ML estimates for possibly hypothetical materials

In2Pd2Cd15 [R-3m], Cd and Pd on each other's sites, charge: 0
functional: ML-r2SCAN
ΔE for site exchange of a nearby atom pair: 0.29 eV

Al3GeN4 [Pm-3m], Ge and Al on each other's sites, charge: 0
functional: ML-r2SCAN
ΔE for site exchange of a nearby atom pair: -0.52 eV

HfCoPt6 [#123], one platinum and one cobalt atom with their lattice sites swapped, charge: 0
functional: ML-r2SCAN
ΔE for site exchange of a nearby atom pair: 0.36 eV

Ti3SrCo [#221], one strontium and one titanium atom with their lattice sites swapped, charge: 0
functional: ML-r2SCAN
ΔE for site exchange of a nearby atom pair: 2.38 eV

MnAl3 [#139], one aluminum and one manganese atom with their lattice sites swapped, charge: 0
functional: ML-r2SCAN
ΔE for site exchange of a nearby atom pair: 0.98 eV

Cs2Te2 [Cmmm], Cs and Te on each other's sites, charge: 0
functional: ML-r2SCAN+rVV10
ΔE for site exchange of a nearby atom pair: 2.60 eV

GeRuO4 [#65], one ruthenium and one germanium atom with their lattice sites swapped, charge: 0
functional: ML-r2SCAN
ΔE for site exchange of a nearby atom pair: 0.03 eV

BScO3 [#185], one scandium and one boron atom with their lattice sites swapped, charge: 0
functional: ML-r2SCAN
ΔE for site exchange of a nearby atom pair: 3.44 eV